c-BN(001) with a Cr3Ga overlayer
functional: ML-r²SCAN
interface energy: 4.42 J/m²

AlN(0001) with a VPd2 overlayer
functional: ML-r²SCAN
interface energy: 2.06 J/m²

Ni3Ge on 4H-SiC(0001)
functional: ML-r²SCAN
interface energy: 1.24 J/m²

ZnO(0001) with a PdIn overlayer
functional: ML-r²SCAN
interface energy: 1.15 J/m²

CdS(0001) with a Fe3Si overlayer
functional: ML-r²SCAN
interface energy: 1.62 J/m²

InP(001) with a Zr5Si3 overlayer
functional: ML-r²SCAN
interface energy: -0.30 J/m²

Hf5Si3 on β-Ga2O3(001)
functional: ML-r²SCAN
interface energy: -2.03 J/m²

InGaAs2(110) with a TiCu overlayer
functional: ML-r²SCAN
interface energy: -0.15 J/m²

ZnTe(001) with a PdCoO2 overlayer
functional: ML-r²SCAN
interface energy: -1.52 J/m²

diamond(001) with a ScNi2 overlayer
functional: ML-r²SCAN
interface energy: 3.31 J/m²

Cd2SeTe(001) with a HfSi2 overlayer
functional: ML-r²SCAN
interface energy: -0.09 J/m²

CaSn3 on ZnS(001)
functional: ML-r²SCAN
interface energy: -0.66 J/m²

YTe on CdSe(10-10)
functional: ML-r²SCAN
interface energy: -1.10 J/m²

AlAs(001) with a CaSi overlayer
functional: ML-r²SCAN
interface energy: -0.30 J/m²

AlN(000-1) with a Gd overlayer
functional: ML-r²SCAN
interface energy: 0.16 J/m²

Ti2Pd3 on AlGaSb2(001)
functional: ML-r²SCAN
interface energy: 0.23 J/m²

BaGe6 on N-terminated diamond(001)
functional: ML-r²SCAN
interface energy: 2.44 J/m²

diamond(001) with a Sb overlayer
functional: ML-r²SCAN
interface energy: 4.17 J/m²

4H-SiC(0001) with a HfIr3 overlayer
functional: ML-r²SCAN
interface energy: 1.32 J/m²

4H-SiC(000-1) with an Au2Pb overlayer
functional: ML-r²SCAN
interface energy: 1.33 J/m²

NiAs2 on ZnS(001)
functional: ML-r²SCAN
interface energy: 1.20 J/m²

Ga2AsP(001) with an YRh5 overlayer
functional: ML-r²SCAN
interface energy: -0.97 J/m²

Ga2AsSb(001) with a NbNi3 overlayer
functional: ML-r²SCAN
interface energy: 0.79 J/m²

InGaP2(110) with a Ta2Si overlayer
functional: ML-r²SCAN
interface energy: 1.15 J/m²